Estimated by a model fitted to DFT

Task: estimate the ML-HSE06 result for the complex formed by a lithium interstitial defect and a lithium interstitial defect in monoclinic HfO2 (No. 14).
Answer: pairing energy (energy released on pairing) for (Li_i–Li_i)^+2 from Li_i^+1 + Li_i^+1 -0.1 eV

Task: estimate the ML-estimated HSE06 result for the complex formed by selenium substituting for carbon and chlorine substituting for carbon in 4H-SiC.
Answer: pairing energy (energy released on pairing) for (Cl_C–Se_C)^-1 from Cl_C^-1 + Se_C^0 0.46 eV

Task: estimate the ML-predicted HSE06 result for the complex formed by a copper interstitial defect and iodine substituting for nitrogen in wurtzite GaN (No. 186).
Answer: pairing energy (energy released on pairing) for neutral defects 1.07 eV